# Approximate values from a learned model for real and hypothetical materials

Crystal & Space group & Case & Theory & Migration barrier [eV] \\
\hline
Ti$_{8}$CrGe$_{2}$ & Immm & titanium interstitial migration, path: the easiest & ML-r²SCAN on a learned potential's paths & 0.4 \\
ordered In$_{0.75}$Al$_{0.25}$N & Cm & nitrogen vacancy diffusion, ion charge: -3, path: the easiest & ML-r²SCAN on a learned potential's paths & 1.8 \\
Ba$_{3}$TiGa$_{2}$Ge$_{2}$ & P2$_{1}$/m & titanium vacancy diffusion, path: the easiest & ML-r²SCAN on a learned potential's paths & 1.6 \\
PdTe & P63/mmc & Pd migration by the vacancy mechanism, path: the easiest & ML-r²SCAN on a learned potential's paths & 0.7 \\